ordered Rb₀.₂₅Na₁.₇₅ZnP₂O₇ [No. 9] by ML-HSE06 -> predicted Eg^dir 6.04 eV
Sr2Al3BS8 [Pm] by ML-HSE06 -> predicted Eg^dir 3.91 eV
Li1 Rb1 Te1 [No. 129] by ML-HSE06+D3 -> predicted Eg^dir 3.20 eV
Cs1 F6 Ir1 Rb1 [No. 163] by ML-r2SCAN -> predicted Eg^dir 0.52 eV
ordered Al₁.₂Ga₀.₈TeSe₄ [No. 12] by ML-HSE06 -> predicted Eg^dir 1.68 eV
Ba1 H4 In1 [No. 36] by ML-HSE06 -> predicted Eg^dir 1.71 eV
SnSb8Te6S9 [Cm] by ML-HSEsol -> predicted Eg^dir 0.78 eV
Ho2Sn2O7 [Fd-3m] by ML-HSE06 (remark: 4f levels left out) -> predicted Eg^dir 4.56 eV
Ba5 O10 Ta2 [No. 61] by ML-HSE06 -> predicted Eg^dir 4.87 eV
Ba1 Ca1 K1 Te4 Y1 [No. 74] by ML-HSE06 -> predicted Eg^dir 2.00 eV
RbCsZnSn [P21/m] by ML-HSE06 -> predicted Eg^dir 0.93 eV
Ca1 Mn1 O6 Os1 Sr1 [No. 4] by ML-HSE06 -> predicted Eg^dir 1.55 eV
Ba1 Br2 C1 Cu1 O3 [No. 176] by ML-r2SCAN -> predicted Eg^dir 0.87 eV
cryolite-type K₃ErF₆ [No. 14] by ML-r2SCAN (remark: 4f levels left out) -> predicted Eg^dir 7.45 eV
Ca2 Ge2 Li2 Se2 Sr1 Te4 [No. 166] by ML-HSE06 -> predicted Eg^dir 1.98 eV
Ge9 Mo4 S23 [No. 143] by ML-HSE06+D3 -> predicted Eg^dir 1.82 eV